Machine-learning estimates for real and hypothetical materials:

With ML-r2SCAN meta-GGA, we obtain for Sc2Be3SiC4 (#164) a predicted bandgap of 0.00 eV. With ML-r2SCAN with HSE06 band edges, we obtain for a C_O center in Sr3CaO4 (#65) (remark: further charges may be stable) an acceptor level (0/1−) above E_v of 3.23 eV.